Surrogate-model predictions

Calculations on a complex of a Cu_W substitution and a Ti_W substitution in bulk 2H-WSe2 with estimated HSE06 yield a charge-neutral pair binding energy of 0.57 eV. With estimated HSE06, we obtain for the C-on-O substitution directly beside Mn occupying one Zr site in baddeleyite (ZrO2) a binding energy with pair and constituents neutral of 3.34 eV. With ML-HSE06, we obtain for Ge on Si's site next to a vacancy of Si in diamond cubic Si a binding energy (positive if they attract) (Ge_Si(0) + v_Si(-1) → Ge_Si–v_Si(-1)) of 0.44 eV. With surrogate HSE06, we obtain for substitutional N on the O site next to the C-on-O substitution in fluorite CeO2 a binding energy, neutral complex from neutral partners of 2.08 eV. With surrogate HSE06, we obtain for a complex of substitutional boron on the hafnium sublattice and carbon in place of one hafnium atom in monoclinic HfO2 a binding energy (positive if they attract) (B_Hf(-1) + C_Hf(-4) → B_Hf–C_Hf(-5)) of 0.32 eV. Calculations on Si substituting for In with one F atom in place of a host P atom as its nearest neighbour in zinc-blende InP with ML-HSE06 yield a complex binding energy, F_P(0) + Si_In(+1) + 2 e⁻ → F_P–Si_In(-1) of 0.87 eV. Calculations on Be on Al's site next to S on O's site in α-Al2O3 (R-3c) with estimated HSE06 yield a binding energy (positive if they attract) (Be_Al(-1) + S_O(0) → Be_Al–S_O(-1)) of 0.65 eV. Calculations on a complex of an extra, interstitial Li atom and an extra, interstitial N atom in 4H-SiC with ML-estimated HSE06 yield a charge-neutral pair binding energy of 3.03 eV. With surrogate HSE06, we obtain for As on the Se site next to P substituting for Se in zinc-blende ZnSe a binding energy of the +1 complex of 0.85 eV. With ML-estimated HSE06, we obtain for the 1NN complex of Hf occupying one Ga site with In substituting for Ga in zinc-blende GaP a binding energy evaluated at the conduction band's bottom of 0.03 eV. With ML-HSE06, we obtain for the Sn-on-Al substitution and the Nb_Al substitutional defect side by side in w-AlN a defect-pair binding energy for Nb_Al(+1) + Sn_Al(+1) → Nb_Al–Sn_Al(+2) of -0.41 eV. Calculations on interstitial oxygen beside a Cl_O substitution in hexagonal La2O3 (P-3m1) with ML-predicted HSE06 yield a binding energy (positive if they attract) (between neutral defects) of 2.48 eV.